Rough figures, taken from calculations and perturbed at random

{"compound": "C", "space_group": "Fd-3m", "system": "Be on C's site next to P on C's site", "method": "approximate HSE06", "reaction energy gain for Be_C(0) + P_C(+1) → Be_C–P_C(+1) [eV]": 1.6}
{"compound": "4H-SiC", "system": "B-on-Si substitution directly beside the C_i defect", "method": "approximate HSE06", "ε(+1/0) measured down from the conduction band edge [eV]": 1.08}
{"compound": "β-Si3N4", "system": "C on Si's site next to O on N's site", "method": "approximate HSE06", "0/-1 transition level relative to the CBM (downward) [eV]": 1.75}
{"compound": "cubic BN", "system": "Hf atom at an interstitial site with charge +4", "method": "approximate HSE06", "rate-limiting migration barrier (in all three dimensions) [eV]": 4.63}
{"compound": "monoclinic HfO2", "system": "Sc_Hf-Li_i pair", "method": "approximate HSE06", "remark": "some electrons of Sc_Hf–Li_i(-1) may be the host's own", "ε(0/-1) above the valence band maximum [eV]": 6}
{"compound": "θ-Al2O3", "system": "nearest-neighbor pair of a V_Al vacancy and substitutional Mg on the Al sublattice", "method": "approximate HSE06", "remark": "the host may rearrange around Mg_Al–v_Al(+1); Mg_Al–v_Al can rearrange into a lower defect; the host may rearrange around v_Al(+1)", "energy lowering upon pairing, Mg_Al(0) + v_Al(+1) → Mg_Al–v_Al(+1) [eV]": 1.01}
{"compound": "quartz-type GeO2", "system": "nearest-neighbour pair of the Hf_Ge substitutional defect and the N-on-O substitution", "method": "approximate HSE06", "association energy for Hf_Ge(0) + N_O(-1) → Hf_Ge–N_O(-1) [eV]": -1.14}
{"compound": "2H-MoS2", "space_group": "P63/mmc", "system": "N_S substitutional defect and the N_S substitutional defect side by side", "method": "approximate HSE06", "remark": "N_S–N_S(-2) has its parts in two layers", "0/-2 level relative to the VBM [eV]": 0.89}
{"compound": "CuAu-I ordered InGaAs2", "space_group": "P-4m2", "system": "Si_In-H_i pair, an ordered alloy", "method": "approximate HSE06", "reaction energy gain for Si_In(+1) + H_i(+1) → Si_In–H_i(+2) [eV]": -0.26}
{"compound": "wurtzite GaN", "system": "Al-on-Ga substitution and C on the N sublattice side by side", "method": "approximate HSE06", "remark": "the host may rearrange around C_N(+3)", "fixed-charge binding energy for Al_Ga(0) + C_N(+3) → Al_Ga–C_N(+3) [eV]": 0.43}
{"compound": "α-quartz SiO2", "system": "nearest-neighbor pair of a silicon vacancy and an oxygen vacancy", "method": "approximate HSE06", "remark": "a lower state of v_O–v_Si(+2) may be missing; v_O–v_Si(+2) may not be converged", "binding energy (positive if they attract) (v_O(+2) + v_Si(0) → v_O–v_Si(+2)) [eV]": 3.87}
{"compound": "zinc-blende AlAs", "system": "Al vacancy paired with interstitial H", "method": "approximate HSE06", "remark": "v_Al–H_i can rearrange into a lower defect", "transition level above valence band (0/-1) [eV]": 0.86}
{"compound": "silicon", "system": "complex of one C atom in place of a host Si atom and Bi at a site normally held by Si at nearest-neighbour separation", "method": "approximate HSE06", "thermodynamic charge transition level (+1/0) from the valence band [eV]": 0.55}
{"compound": "InP", "system": "Hf atom at an interstitial site with charge +2, zinc-blende", "method": "approximate r2SCAN", "migration energy (in all three dimensions) [eV]": 1.1}
{"compound": "beta-Ga2O3", "system": "magnesium in place of one gallium atom", "method": "approximate HSE06", "location of ε(0/-1) above the valence band edge [eV]": 1.28}
{"compound": "zinc-blende GaP", "system": "H at an interstitial site adjacent to substitutional N on the P site", "method": "approximate HSE06", "energy released by the reaction N_P(0) + H_i(+1) → N_P–H_i(+1) [eV]": 1.33}
{"compound": "monoclinic ZrO2", "system": "substitutional magnesium on the zirconium sublattice beside magnesium in place of one zirconium atom", "method": "approximate HSE06", "remark": "the host may rearrange around Mg_Zr–Mg_Zr(0)", "binding energy of the neutral pair [eV]": 0.93}
{"compound": "ZrSiO4", "space_group": "I41/amd", "system": "Ni_int carrying total charge +2, zircon-type, unpaired electrons: 2", "method": "approximate HSE06", "migration enthalpy (along [0 0 1]) [eV]": 0.56}
{"compound": "zinc-blende GaAs", "space_group": "F-43m", "system": "nearest-neighbour pair of the Se-on-As substitution and O occupying one As site", "method": "approximate HSE06", "remark": "the host may rearrange around O_As–Se_As(0)", "ε(+2/0) referenced to the valence band edge [eV]": 0.68}
{"compound": "hexagonal La2O3", "space_group": "P-3m1", "system": "one Hf atom in place of a host La atom with the Si-on-La substitution as its nearest neighbour", "method": "approximate HSE06", "remark": "the host may rearrange around Hf_La–Si_La(+4); the host may rearrange around Hf_La–Si_La(+5)", "transition level above valence band (+5/+4) [eV]": 0.21}
{"compound": "CdTe", "space_group": "F-43m", "system": "Zn_Cd bound to a nearest-neighbour Cd vacancy [-2], zinc-blende", "method": "approximate r2SCAN", "migration barrier (in all three dimensions) [eV]": 1.39}
{"compound": "HfSiO4", "space_group": "I41/amd", "system": "B occupying one Si site immediately neighbouring N at a site normally held by O", "method": "approximate HSE06", "remark": "B_Si–N_O(+1) has rearranged away from the named sites", "transition level below conduction band (+3/+1) [eV]": 5.64}
{"compound": "Ge-I", "system": "first-neighbour pair formed by the Ga_Ge substitutional defect and substitutional S on the Ge site", "method": "approximate HSE06", "(+1/0) level measured from the valence band maximum [eV]": 0.85}
{"compound": "Si2N2O", "space_group": "Cmc21", "system": "substitutional fluorine on the oxygen sublattice next to nitrogen on the oxygen site", "method": "approximate HSE06", "remark": "F_O–N_O(-2) has rearranged away from the named sites", "binding energy (positive if they attract) (F_O(-1) + N_O(-1) → F_O–N_O(-2)) [eV]": -0.39}
{"compound": "crystalline InGaZnO4, with Ga and Zn ordered in rows", "system": "N on O's site next to N on O's site", "method": "approximate HSE06", "binding energy (positive if they attract) (N_O(0) + N_O(+1) → N_O–N_O(+1)) [eV]": 1.78}
{"compound": "rutile SnO2", "system": "Al_Sn substitutional defect and Al substituting for Sn side by side", "method": "approximate HSE06", "neutral complex dissociation energy [eV]": -0.31}
{"compound": "zinc-blende SiGe", "space_group": "F-43m", "system": "As on Si's site next to Sb on Si's site, an ordered alloy", "method": "approximate HSE06", "E_B (neutral) [eV]": -0.23}
{"compound": "ZnTe", "space_group": "F-43m", "system": "interstitial He diffusion, zinc-blende, charge 0", "method": "approximate r2SCAN", "long-range migration barrier (in all three dimensions) [eV]": 1.22}
{"compound": "BeO", "space_group": "P63mc", "system": "Cl migration by the interstitial mechanism, wurtzite, charge +1", "method": "approximate r2SCAN", "kinetic barrier to long-range diffusion (within the (0 0 1) plane) [eV]": 2.33}
{"compound": "SnO", "space_group": "P4/nmm", "system": "+3 state of Cl_O + V_O complex, tetragonal", "method": "approximate r2SCAN", "remark": "The lowest form's or the saddle's largest moves, in the smaller cell and then in HSE06, add up to over 0.8 Å, so HSE06's value is less sure", "diffusion barrier (within the (0 0 1) plane) [eV]": 1.03}
{"compound": "wurtzite ZnO", "space_group": "P63mc", "system": "extra H atom between lattice sites with F substituting for O as its nearest neighbour", "method": "approximate HSE06", "remark": "F_O–H_i(+2) is lower with its parts further apart", "association energy for F_O(+1) + H_i(+1) → F_O–H_i(+2) [eV]": -0.52}